We used a machine-learned model to estimate what the named method would give for every value below; these are not calculations or measurements. Some random noise has been added.

Modelling the Sn(100)-on-LiNbO3(11-20) (lithium niobate structure) interface carrying 7.3e14 atoms/cm² of F (remark: this method failed a lab check: a work of adhesion's change between two substrates) with ML-r2SCAN+rVV10, one finds that the work of separation is about 1.3 J/m2.
System: Fe2P-type Pd2Si(11-21) covered first with Zr at a coverage of 1/4 ML and then with Ir(111) (remark: not checked against measurements); functional: ML-r2SCAN; relaxed work of separation: 3.1 J/m2.
Our ML-r2SCAN estimate of the segregation energy per dopant atom for one H atom in an interstitial position placed at the Pd (fcc)-on-Si(001) interface (remark: an idealized interface) is -1.3 eV.
The ML-HSE06 functional places the interstitial detachment energy (cost of moving the added interstitial far from the cluster, all species neutral) for Pd at an interstitial site bound to a monovacancy with two S substituted in its first shell in germanium at 2.44 eV.
We report the ML-r2SCAN+rVV10 work of separation for the RuAl(110)-on-ζ-Fe2N-type Mo2C(111) interface carrying 11.6 C atoms per square nanometre (remark: this method has passed no lab check, and failed one on pairs that react) as 3.49 J/m².
If ML-r2SCAN is used for the In(101)/V-ended VB2(0001) (aluminium diboride structure) junction incorporating 0.86 ML of H (remark: not checked against measurements), the resulting relaxed work of adhesion is about 1.4 J/m2.
